These calculated values have been blurred a little, so none is exact

{"formula": "silicon", "case": "Zn on Si's site next to interstitial O", "xc": "approximate HSE06", "binding energy with the Fermi level at mid-gap [eV]": 0.92}
{"formula": "monoclinic HfO2", "sg": "P21/c", "case": "W_Hf-H_i complex", "xc": "approximate HSE06", "binding energy of the pair in charge state +2 [eV]": 0.04}